ZnIn2Te2S2 (No. 5) by ML-r²SCAN+rVV10 and r²SCAN => highest piezoelectric harvester figure of merit 0.62 GPa
Lu3BiO6 (Cmc21) by ML-r²SCAN and HSE06 => highest piezoelectric harvester figure of merit 6.37 GPa
Y4Zr3O12 (No. 6) by ML-r2SCAN meta-GGA => highest piezoelectric harvester figure of merit 2.51 GPa
LaNiOsO6 (No. 5) by ML-r²SCAN+U and HSE06 => highest piezoelectric harvester figure of merit 4.26 GPa
ordered MgTe0.875Se0.125 (No. 216) by ML-r²SCAN+rVV10 and r²SCAN => highest piezoelectric harvester figure of merit 0.42 GPa
Mg2ZnS3 (Fdd2) by ML-r2SCAN meta-GGA => highest piezoelectric harvester figure of merit 1.32 GPa
RuZrPt2Bi2 (No. 122) by ML-r2SCAN meta-GGA => highest piezoelectric harvester figure of merit 0.56 GPa
Cu6NbVS8 (No. 115) by ML-r2SCAN meta-GGA => highest piezoelectric harvester figure of merit 0.37 GPa
CsAgS4 (No. 19) by ML-r²SCAN+rVV10 and r²SCAN => highest piezoelectric harvester figure of merit 0.19 GPa
Li2ZnHfO4 (No. 31) by ML-r2SCAN meta-GGA => highest piezoelectric harvester figure of merit 15.72 GPa
ordered Al0.5Ga0.5Sb0.75P0.25 (No. 121) by ML-r²SCAN+rVV10 and r²SCAN => highest piezoelectric harvester figure of merit 0.16 GPa
ordered Mg0.5Zn0.5SiAs2 (No. 82) by ML-r2SCAN meta-GGA => highest piezoelectric harvester figure of merit 0.08 GPa
CdAlSbSe (No. 160) by ML-r²SCAN+rVV10 and r²SCAN => highest piezoelectric harvester figure of merit 0.10 GPa
LaBiTe3 (R3m) by ML-r²SCAN+rVV10 and r²SCAN => highest piezoelectric harvester figure of merit 1.09 GPa
RbPt(NO4)Cl2 (P212121) by ML-r2SCAN meta-GGA => highest piezoelectric harvester figure of merit 0.13 GPa
KIn8Cu3Se6S4 (No. 31) by ML-r²SCAN+rVV10 and r²SCAN => highest piezoelectric harvester figure of merit 0.76 GPa
Ba2BiAlO5 (No. 36) by ML-r²SCAN+rVV10 and r²SCAN => highest piezoelectric harvester figure of merit 4.31 GPa
Tm3GaO6 (Cmc21) by ML-r²SCAN and HSE06 => highest piezoelectric harvester figure of merit 1.82 GPa
niobium oxytrifluoride (NbOF3) (No. 19) by ML-r2SCAN meta-GGA => highest piezoelectric harvester figure of merit 1.82 GPa
NaBaP (No. 189) by ML-r²SCAN+rVV10 and r²SCAN => highest piezoelectric harvester figure of merit 0.23 GPa
auric sulfide (Au2S3) (No. 109) by ML-r²SCAN+rVV10 and r²SCAN => highest piezoelectric harvester figure of merit 0.35 GPa
Bi3NiInS7 (No. 173) by ML-r²SCAN and HSE06 => highest piezoelectric harvester figure of merit 1.37 GPa
Sr2S3 (No. 109) by ML-r²SCAN+rVV10 and r²SCAN => highest piezoelectric harvester figure of merit 8.64 GPa
Mg3BaS4 (No. 31) by ML-r²SCAN+rVV10 and r²SCAN => highest piezoelectric harvester figure of merit 3.71 GPa